Task: estimate the ML-r²SCAN result for ZnCuSc₃(150) surface (Cmcm).
Answer: hydrogen adsorption energy calculated with the r²SCAN functional -1.13 eV

Q: What does an ML model of the study of adsorption in HSE06+D4 (starting from r2SCAN's structures) give for ZnTeO₄(100) surface (I-4)?
A: The adsorption energy E_ads of OH calculated using HSE06 with the D4 dispersion correction is 2.09 eV.